Neither calculated nor measured, every value below is a machine-learned model's estimate of what the named method would find. Some random noise has been added.

Property: separation energy per unit area (after relaxation, impurity kept on the side that minimizes the energy); system: TiN(001) deposited over a sheet density of 1.2e15 Mn atoms per cm² on molybdenum disilicide-type WSi2(001) (remark: not checked against measurements); ML-predicted r2SCAN value: about 3.5 J/m².
The ML-predicted r2SCAN number for the work of separation (relaxed, with the impurity staying on whichever surface gives the lower energy) of an overlayer of Rh(001) on rutile-type SnO2(110) with a sheet density of 2.3e14 Cr atoms per cm² at the buried interface (remark: not checked against measurements) is 1.47 J/m2.
Note on W(110) on polar orthorhombic hafnia-type HfO2(210) with 9.6 H atoms per square nanometre between them (remark: not checked against measurements): relaxed interfacial work of separation with ML-predicted r2SCAN is 0.61 J/m².
The entry for Sb(0001) on Ta2O5(100) (B-type pentoxide structure) with Cl at an areal density of 6.6 nm^-2 where the two meet (remark: not checked against measurements) records the ML-predicted r2SCAN work of separation as 0.0 J/m2.
